Within ML-r2SCAN, quasi-harmonic to first order, platinum pyrophosphate in P21/c is found to have a mean linear thermal expansion coefficient at 300 K from r2SCAN of 5.3 10⁻⁶/K.
The (10-1) surface of PaCl5 in C2/c (from the bulk band edges) was studied in ML-HSE06, where its VBM depth below vacuum equals 8.81 eV.
Na10Nb3Al2NO16F4 in I-4 was studied in ML-r²SCAN, where its bulk elastic modulus equals 63 GPa.
A dilute Cu solute in Ta in Im-3m was studied in ML-r²SCAN, where its E_sol relative to the pure solute element equals 0.69 eV.
Within ML-r²SCAN, calcium selenite in P21 is found to have an estimated VBM–CBM gap of 4.59 eV.
C22H18Br4O4 in P-3m1 was studied in ML-r2SCAN+rVV10, where its electron band mass equals 4.7 m0.
Within an ML model of a dielectric-dependent hybrid with spin–orbit coupling, KTa0.5Sb0.5O3/LaAl0.5Y0.5O3 on Ba0.5Pb0.5Hf0.25Sn0.75O3(001) (remark: this method failed a lab check) is found to have a valence band offset ΔE_v (positive if lower in LaAl0.5Y0.5O3) of -0.21 eV.
Ge/AlAs0.0625P0.9375 on a (110) GaAs substrate was studied in ML-HSE06 with spin–orbit coupling (remark: this method failed a lab check), where its conduction band offset ΔE_c (positive if lower in Ge) equals -0.26 eV.
Within ML-r2SCAN with HSE06 band edges, Cl_{O} in lithium niobite (LiNbO2) (in the growth regime where the defect forms most readily) (remark: further charges may be stable) is found to have a formation energy (E_F = E_g/2) of 3.54 eV.
Within ML-r²SCAN, NiPd6In5 in Pca21 is found to have a plasma energy ħω_p of 4.89 eV.
The (-1 1 2) facet of (C3PSb3BrF7)(C3PSb3F8)3 in P1 was studied in ML-r2SCAN+rVV10, where its surface energy per unit area equals 0.15 J/m2.
a trigonal Sb2Te (0001) contact to cubic BN (110) was studied in ML-r2SCAN+rVV10 with HSE06 band edges (remark: this method failed a lab check), where its E_c − E_F at the interface equals 2.18 eV.